Pa-3 SrN2O6(100) on C2/m Al2O3(100) by ML-r2SCAN+rVV10 (remark: this method failed a lab check) => ideal work of separation (W_sep) 0.33 J m-2
hexagonal Mg(0001)/cubic CdSe(110) stack by ML-r2SCAN+rVV10 (remark: this method failed a lab check) => ideal work of separation (W_sep) 0.79 J m-2
orthorhombic AlInN2(100) [wurtzite (11-20)]/orthorhombic GeSe(100) stack by ML-r2SCAN+rVV10 (remark: this method failed a lab check) => ideal work of separation (W_sep) 1.24 J m-2
cubic MgS(100)/cubic Cu(100) stack, coincidence cell 4 by ML-r2SCAN+rVV10 (remark: this method failed a lab check) => ideal work of separation (W_sep) 1.13 J m-2
Fm-3m ErSb(100) on Pmn21 Cu2HgSiSe4(010) by ML-r2SCAN+rVV10 (remark: this method failed a lab check) => ideal work of separation (W_sep) 0.59 J m-2
C2/m TaAs2(20-1) on Cmc21 ZrGeTe4(010) by ML-r2SCAN+rVV10 (remark: this method failed a lab check) => ideal work of separation (W_sep) 0.43 J m-2
hexagonal TaB2(10-11)/monoclinic In6S7(001) stack by ML-r2SCAN+rVV10 (remark: this method failed a lab check) => ideal work of separation (W_sep) 0.96 J m-2
tetragonal Y2BiO2(103)/cubic GaAs(110) stack by ML-r2SCAN+rVV10 (remark: this method failed a lab check) => ideal work of separation (W_sep) 0.77 J m-2
rhombohedral GeTe(11-20)/TiSi2(010) [Cmcm] stack by ML-r2SCAN+rVV10 (remark: this method failed a lab check) => ideal work of separation (W_sep) 1.82 J m-2
cubic CdSe(110)/cubic ZnSe(110) stack by ML-r2SCAN+rVV10 (remark: this method failed a lab check) => ideal work of separation (W_sep) 0.66 J m-2
cubic CaS(100)/hexagonal PtSn(10-11) stack by ML-r2SCAN+rVV10 (remark: this method failed a lab check) => ideal work of separation (W_sep) 1.20 J m-2
orthorhombic YGe3(001)/cubic NbO(110) stack, coincidence cell 3 by ML-r2SCAN+rVV10 (remark: this method failed a lab check) => ideal work of separation (W_sep) 2.01 J m-2
orthorhombic KCuO2(110)/cubic Ta(111) stack, coincidence cell 2 by ML-r2SCAN+rVV10 (remark: this method failed a lab check) => ideal work of separation (W_sep) 5.01 J m-2
F-43m GaP(100) on P-3m1 SrMg2As2(10-11) by ML-r2SCAN+rVV10 (remark: this method failed a lab check) => ideal work of separation (W_sep) 0.89 J m-2
orthorhombic CaAg(001)/cubic HfC(100) stack by ML-r2SCAN+rVV10 (remark: this method failed a lab check) => ideal work of separation (W_sep) 1.63 J m-2
F-43m InP(110) on F-43m GaN(110) by ML-r2SCAN+rVV10 (remark: this method failed a lab check) => ideal work of separation (W_sep) 1.24 J m-2